{"formula": "ordered CdTe₀.₂₅S₀.₇₅", "sg": "Pmn2₁, No. 31", "case": "Auᵢ defect", "xc": "an ML model of the study of a defect (r2SCAN, against HSE06's band edges)", "remark": "further charges may be stable", "defect formation energy at mid-gap under the most favorable growth conditions [eV]": 1.12}
{"formula": "BaMo4O8(PO4)2", "sg": "I-42m", "case": "La on Ba's site, in the growth that favours it most", "xc": "ML-r2SCAN with HSE06 band edges", "remark": "further charges may be stable", "energy of defect formation with the Fermi level at the gap centre [eV]": 2.18}